Machine-learning estimates, not calculations

Q: What does surrogate HSE06 hybrid DFT give for the Ge-Ta pair (Ge_Hf–Ta_Hf) in zircon-type hafnium orthosilicate?
A: The association energy (Ge_Hf′′ + Ta_Hf′′′ → (Ge_Hf–Ta_Hf)′′′′′, > 0 is attractive) is -1.22 eV.

Q: What does surrogate HSE06 hybrid DFT give for the Be-Fe pair (Be_B–Fe_B) in c-boron nitride (remark: shallow levels aren't counted)?
A: The (-/0) charge transition level above the VBM is 1.58 eV.

Task: estimate the surrogate HSE06 hybrid DFT result for the Na-Ti pair (Na_Ga–Ti_Ga) in wurtzite gallium(III) nitride (P6_3mc).
Answer: association energy (Na_Ga× + Ti_Ga• → (Na_Ga–Ti_Ga)•, > 0 is attractive) 0.47 eV

Task: estimate the ML-predicted HSE06 hybrid DFT result for Pd migration by the interstitial mechanism in La2O3 (P-3m1) (hexagonal, charge +2).
Answer: migration barrier 1.52 eV

Q: What does surrogate HSE06 hybrid DFT give for the P-H pair (P_C–H_i) in cubic diamond (carbon)?
A: The association energy (P_C• + H_i• → (P_C–H_i)••, > 0 is attractive) is -1.22 eV.

Q: What does ML-predicted HSE06 hybrid DFT give for the C-Zr pair (C_O–Zr_Ge) in rutile germania?
A: The association energy (Fermi level at the conduction band minimum, > 0 is attractive) is -0.18 eV.

Task: estimate the estimated r2SCAN meta-GGA result for Pd interstitial migration in silicon (Si) (Fd-3m) (diamond-cubic, q = +1).
Answer: migration barrier 0.21 eV

Task: estimate the ML-estimated HSE06 hybrid DFT result for Sc on C's site next to interstitial F in 4H-SiC (P63mc).
Answer: association energy (Sc_C•• + F_i• → (Sc_C–F_i)•••, > 0 is attractive) 1.45 eV

Task: estimate the surrogate HSE06 hybrid DFT result for Mo on Ga's site next to interstitial Ni in beta-Ga2O3 (C2/m) (remark: shallow levels aren't counted).
Answer: (2+/3+) charge transition level above the VBM 1.94 eV

Task: estimate the surrogate HSE06 hybrid DFT result for the Al-Mn pair (Al_Hf–Mn_Hf) in ferroelectric orthorhombic hafnia (remark: shallow levels aren't counted).
Answer: (0/+) charge transition level above the VBM 1.06 eV

Q: What does surrogate HSE06 hybrid DFT give for W interstitial migration in zinc(II) selenide (ZnSe) (F-43m) (zinc-blende, q = +2)?
A: The migration barrier is 1.16 eV.

Task: estimate the ML-predicted HSE06 hybrid DFT result for C on O's site next to interstitial Cr in bixbyite In2O3 (Ia-3) (remark: shallow levels aren't counted).
Answer: (2+/4+) charge transition level below the CBM 0.77 eV

Q: What does ML-HSE06 hybrid DFT give for the Sc-O pair (Sc_Al–O_i) in wurtzite aluminum nitride (remark: shallow levels aren't counted)?
A: The (2-/0) charge transition level above the VBM is 2.99 eV.

Task: estimate the ML-HSE06 hybrid DFT result for the B-Ni pair (B_Mg–Ni_i) in rock-salt magnesia.
Answer: association energy (B_Mg• + Ni_i••• → (B_Mg–Ni_i)••••, > 0 is attractive) 0.3 eV

Task: estimate the ML-HSE06 hybrid DFT result for the Fe-Fe pair (Fe_Al–Fe_Al) in corundum (aluminum oxide).
Answer: association energy (Fermi level at the valence band maximum, > 0 is attractive) -1.36 eV

Task: estimate the ML-HSE06 hybrid DFT result for the As-Ca pair (As_O–Ca_Zr) in m-zirconium dioxide (remark: shallow levels aren't counted).
Answer: (3-/-) charge transition level above the VBM 3.07 eV